# Properties predicted by machine learning for materials that may not exist (not first-principles results)

[ML-r2SCAN] rhombohedral NaAl3O4(OH)2 [R3m]: shear modulus = 88 GPa
[ML-r2SCAN+rVV10] monoclinic CuCd(OH)3Cl [P21/m]: shear modulus = 21.7 GPa